Neural-network predictions for real and hypothetical materials (not simulated directly)

| crystal | symmetry | functional | mh* [m_e] |
|---|---|---|---|
| AmO7Pd2Y | Pnnm | ML-r2SCAN | 4.3 |
| Cs2Na2NpSe6 | C2/m | ML-r2SCAN+rVV10 | 3.6 |